A fitted model's guesses for known or invented materials (not simulated directly)

formula; symmetry; system; functional; result
Nb2FeBa2O8; C2/c; -; ML-r²SCAN+U; hole mass (along c) 16.4 m_e
Mn4CsCl9; I4_1/a; -; ML-r²SCAN+U+rVV10; lead of parallel spins over the best other order -8 meV per magnetic atom
Al4ZnPt3; P4/mmm; -; ML-r2SCAN; reflectance (450 nm) 55.9 %
SbFe9Ge2; Amm2; -; ML-r2SCAN; transverse sound speed 2.56 km/s
IrMgBaSb2; I-4m2; -; ML-r2SCAN; elastic constant (C12) 38 GPa
Pu3WV6O24; R3; -; ML-r²SCAN shifted to the HSE06 gap; onset of direct absorption at 10 per μm 3.78 eV
AlCdCe3Te7; P2_1/c; at 300 K; ML-r2SCAN; lattice thermal conductivity in 100 nm grains 0.53 W/(m K)
Al4SrBaAs4; P-1; -; ML-r2SCAN; electronic polarisability 42.6 Å³ per formula unit
SrCo2Lu(PO4)3; Imma; -; ML-r²SCAN+U; elastic constant (C13) 78 GPa
Mn3Sn2Si; P6/mmm; -; ML-r2SCAN; bulk over shear modulus 1.32
Sc8Sb3SeS4; R-3m; -; ML-r2SCAN; interband ε2 (2 eV) 9.9
Au9PtNi3Fe3La6; I4/mmm; -; ML-r2SCAN; sunlight absorbed by an opaque piece 42.1 %